Properties predicted by machine learning (not simulated directly).

Rb<sub>2</sub>C<sub>2</sub>O<sub>4</sub> (rubidium oxalate) [No. 4] was studied in ML-r2SCAN meta-GGA (remark: without LO-TO splitting), where its highest Γ-point phonon frequency equals 1652 cm-1. Within ML-HSE06 hybrid DFT, Al3VCu9Si12H3O41 [P21/m] is found to have an estimated energy band gap of 2.97 eV. Fe<sub>78</sub>Co<sub>13</sub>P<sub>5</sub>Zr<sub>4</sub> metallic glass was studied in ML-r2SCAN meta-GGA (remark: a learned potential made the glass; the modulus is about 15% above a fully relaxed glass's), where its E-modulus equals 145 GPa. Rb2AlHfO3N [Pmm2] was studied in ML-HSE06 hybrid DFT, where its estimated energy band gap equals 3.88 eV.